# Machine-learning estimates (not first-principles results)

Task: estimate the ML-r2SCAN+rVV10 result for Hf2PbP [P63/mmc].
Answer: modulus of elasticity in tension 135 GPa

Q: What does ML-r2SCAN meta-GGA give for monoclinic Ca2Pt2Sn3 [C2/m]?
A: The bulk modulus of elasticity is 74 GPa.

Q: What does ML-r2SCAN+U shifted to the HSE06 gap give for InTi3Sb2(PO4)6 [R3]?
A: The birefringence at 589 nm is 0.170.

Q: What does ML-r2SCAN meta-GGA give for orthorhombic SmIrGe [Pnma]?
A: The longitudinal sound velocity is 4.20 km s⁻¹.

Q: What does ML-r2SCAN meta-GGA give for AlCoAs2 [P4/nmm]?
A: The ε″ (interband, 0.75 eV) is 33.2.

Task: estimate the ML-r2SCAN meta-GGA result for a neutral carbon monovacancy in orthorhombic SmNiC2 [Amm2] (C-rich chemical potentials).
Answer: defect formation energy without geometry optimisation 2.34 eV

Q: What does ML-r2SCAN+U give for monoclinic Sr2MnHfO6 [C2/m]?
A: The density of states effective mass for electrons is 1.69 m₀.

Task: estimate the ML-r2SCAN meta-GGA result for LiNbN2 [I-42d].
Answer: vibrational Helmholtz energy A_vib at 200 K 68.0 meV atom⁻¹

Q: What does ML-r2SCAN meta-GGA give for orthorhombic RhZnGa2 [Cmcm] (remark: probably metallic, and in good metals electrons carry most of the heat)?
A: The amorphous limit of the lattice thermal conductivity is 0.84 W/m·K.

Task: estimate the ML-r2SCAN meta-GGA result for tetragonal Ca2NiN2 [I4/mmm] (temperature: 300 K).
Answer: median phonon mean free path for heat conduction 32.4 nm

Q: What does ML-r2SCAN meta-GGA give for triclinic Pt8B2As [P-1]?
A: The maximum ρλ over the transport axes is 20.6 ×10⁻¹⁶ Ω m².

Task: estimate the ML-r2SCAN+rVV10 and r2SCAN result for tetragonal AlPSe4 [P-42c].
Answer: effective mass of the hole polaron 1.04 m₀